Output of a DFT surrogate for real and hypothetical materials

TmMgSc2 (Fm-3m)
functional: ML-r2SCAN
G-modulus: 28 GPa

orthorhombic LiC(011) on top of tetragonal BaAl₂Te₄(100)
functional: ML-r²SCAN+rVV10 with HSE06 band edges
valence band discontinuity ΔEv (positive if higher in LiC): -0.9 eV

SnPtS4 (Imma)
functional: ML-r2SCAN
G-modulus: 28 GPa

Al(111) on Sc2Si2O7(110) (thortveitite structure)
functional: ML-r²SCAN+rVV10 with HSE06 band edges
n-type Schottky barrier: 1.4 eV

Zn₀.₆La₀.₄O₁.₂/GaAs interface
functional: ML-r²SCAN with hybrid band edges
remark: a learned potential made the glass; this method failed a lab check
conduction band discontinuity ΔEc (positive if higher in Zn₀.₆La₀.₄O₁.₂): 0.8 eV

Cu₃Sn₈Ge₂O₁₁ (I4/mmm, tetragonal)
functional: ML-r²SCAN+rVV10
bulk elastic modulus: 60 GPa

β-Al₁.₅In₀.₅O₃–β-Al₀.₅Ga₁.₅O₃ heterointerface, strained to β-Al₀.₂₅Ga₁.₇₅O₃ (010)
functional: an ML model of a dielectric-dependent hybrid + spin-orbit coupling
remark: this method failed a lab check
conduction band discontinuity ΔEc (positive if higher in β-Al₀.₅Ga₁.₅O₃): -0.3 eV

ZrNi₂Ga in contact with Si(111), with Ge segregation
functional: ML-r2SCAN
energy per unit interface area: -0.1 J/m²

ZrFe₃Ge₂ (P2₁/m, monoclinic)
functional: ML-r2SCAN
intrinsic resistivity at 300 K: 67 micro-ohm cm

In₀.₇₅Ga₀.₂₅Sb–In₀.₁₂₅Al₀.₈₇₅Sb heterointerface, strained to AlSb (001)
functional: ML-HSE06 + spin-orbit coupling
remark: this method failed a lab check
valence band discontinuity ΔEv (positive if higher in In₀.₇₅Ga₀.₂₅Sb): 0.6 eV

V₃In₂Ga₃Sn (Pc, monoclinic)
functional: ML-HSE06
predicted electronic band gap: 0.0 eV

ScTaRh₂Bi₂ (Pmn2₁, orthorhombic)
functional: ML-r2SCAN
formation enthalpy: -0.6 eV/atom

CaZrZn (I4/mmm, tetragonal), neutral Zr vacancy (V_Zr), Zr-rich
functional: ML-r2SCAN
ΔEf: 1.9 eV

Zr₀.₄₂La₀.₂₈Al₀.₂Si₀.₁O₀.₈₄₄N₀.₆₁₁ glass
functional: ML-r²SCAN+rVV10
remark: a learned potential made the glass
formation energy: -2.7 eV/atom

HfZrP (Pnma, orthorhombic)
functional: ML-r2SCAN
remark: without LO-TO splitting
ω_max(Γ): 336 cm^-1

La₂CuAu₃ (Imm2, orthorhombic)
functional: ML-r2SCAN
formation enthalpy: -0.8 eV/atom